Machine-learning estimates for real and hypothetical materials (not simulated directly):

Crystal, Symmetry, Theory, Remark, Highest zone-center phonon frequency [cm⁻¹]
Cs4Li2VSbO8, Cmc21, ML-r²SCAN, without LO-TO splitting, 846
CuSi2VO6, C2/c, ML-r2SCAN+U, without LO-TO splitting, 1079
Y2Ga4O9, Pbam, ML-HSE06, without LO-TO splitting, 848
PbP2O6, Cc, ML-r2SCANh, without LO-TO splitting, 1266
CrCo6Al5 intermetallic, Cmmm, ML-r²SCAN, without LO-TO splitting, 411
LiCuSb2Te4, R3m, ML-r2SCAN+rVV10, without LO-TO splitting, 266
CuAlO(PO4), Pnma, ML-r²SCAN, without LO-TO splitting, 1202
holmium erbium scandium sulfide (Ho3Er3Sc2S12), P-1, ML-r2SCANh, without LO-TO splitting, 361
NaMgMn21Al7As22, Cm, ML-r²SCAN, without LO-TO splitting, 326
LiZnAgSnSe4, C2, ML-r2SCAN+rVV10, without LO-TO splitting, 334
SrBi2B4O10, P-1, ML-r²SCAN, without LO-TO splitting, 1415
magnesium palladium silicide (Mg2PdSi), P63/mmc, ML-r²SCAN, without LO-TO splitting, 338
Ba7W4Sc19, C2/m, ML-r2SCANh, without LO-TO splitting, 263
Sr2GeSe4, P21/m, ML-r2SCAN+rVV10, without LO-TO splitting, 299
Ba5As2OS, Cmc21, ML-HSE06, without LO-TO splitting, 334
Ca3Zn2O5, P21/m, ML-r²SCAN, without LO-TO splitting, 595